compound	space group	system	theory	remark	result
Tb7RhBr12	R-3, rhombohedral	-	ML-r2SCAN+rVV10	-	CBM effective mass 3.2 mₑ
Sr2CdP2	P-1, triclinic	(010) slab	ML-r2SCAN	-	E_vac − E_VBM 3.24 eV
TiGe2O6	P42/mnm, tetragonal	-	ML-HSE06, on the structure from r2SCANh	-	ion-clamped dielectric constant from the HSE06 hybrid functional 4.62
TiIrTe4	P2/m	(001) surface	ML-r2SCAN	-	E_ads(O) from r2SCAN 1.46 eV
ZnScGaO4	P4122, tetragonal	-	ML-HSE06	-	ε_∞ 3.76
cubic BAs (100) covered by cubic PrPt2 (100)	-	-	ML-r2SCAN+rVV10 with HSE06 band edges	this method failed a lab check; 4f levels left out	Schottky barrier height for electrons 1.36 eV
a-Si-Al-O-N (cation ratio Si:Al = 70:30, N/(N+O) = 0.2)	-	-	ML-r2SCAN+rVV10	a learned potential made the glass	density ρ 2.63 g/cc
rhombohedral SrNiF6 (11-20)/tetragonal AlGaAs2 (001) [zincblende (100)] interface	-	-	ML-r2SCAN+rVV10 with HSE06 band edges	-	hole barrier from SrNiF6 into AlGaAs2 -3.20 eV
KLi2Bi	P21	-	ML-r2SCAN	-	CBM effective mass 0.156 mₑ
a-Fe–Co–Si–B (42 at.% Fe, 16 at.% Co, 11 at.% Si and 31 at.% B)	-	-	ML-r2SCAN	a learned potential made the glass; the modulus is about 15% above a fully relaxed glass's	tensile modulus 208 GPa
orthorhombic CuTe (001) on a hexagonal CdSe (10-10) substrate	-	-	ML-r2SCAN+rVV10	this method failed a lab check	ideal work of separation (W_sep) 0.26 J m-2
amorphous Fe–Ti–B alloy (86 at.% Fe, 5 at.% Ti and 9 at.% B)	-	-	ML-r2SCAN	a learned potential made the glass	ΔE_form 0.07 eV per atom
Rb4Si5O12	P-4, tetragonal	-	ML-r2SCAN+D4	-	shear modulus of elasticity 24.0 GPa
a-Bi0.72Nb0.28Ox	-	-	ML-r2SCAN with HSE06's shift	a learned potential made the glass; this method failed a lab check	predicted optical band gap E_g from the Tauc plot 3.47 eV
a-Al2O3 with a largely disordered LaAg metal gate, with 2 interfacial O atoms per nm²	-	-	ML-r2SCAN	a learned potential made the glass	unrelaxed W_sep 3.41 J m-2
Sc2HfMoRu4	I-4m2, tetragonal	(107) slab	ML-r2SCAN	-	surface formation energy 2.39 J m-2
MoS2 monolayer in contact with PtTe2	-	-	ML-r2SCAN+rVV10	-	unrelaxed work of adhesion 0.28 J m-2
rhombohedral BaGeF6 (10-10) on a cubic BAs (110) substrate	-	-	ML-r2SCAN+rVV10	this method failed a lab check	ideal work of separation (W_sep) 0.28 J m-2
copper gallium oxide	R-3m, rhombohedral	nitrogen substituting for oxygen	ML-r2SCAN with HSE06 band edges	further charges may be stable	acceptor ionization energy (0/-1) 0.52 eV
Nb2SnBe	F-43m, cubic	-	ML-PBEsol	-	ρ(300 K) 49 μΩ-cm
Pm-3m Cu3Au(100) on P-3m1 Ac2O3(0001)	-	-	ML-r2SCAN+rVV10	this method failed a lab check	ideal work of separation (W_sep) 1.21 J m-2
amorphous Zr–Ti–Ni alloy (56 at.% Zr, 23 at.% Ti and 21 at.% Ni)	-	-	ML-r2SCAN	a learned potential made the glass	density ρ 6.50 g/cc
In0.75Al0.25As0.75Sb0.25–In0.6875Al0.3125As0.375Sb0.625 heterointerface, pseudomorphic on GaSb(001)	-	-	ML-HSE06+SOC	this method failed a lab check	electron barrier from In0.75Al0.25As0.75Sb0.25 into In0.6875Al0.3125As0.375Sb0.625 0.36 eV
a-La0.48Zr0.44Si0.08Ox	-	-	ML-r2SCAN+rVV10	a learned potential made the glass	tensile modulus 99 GPa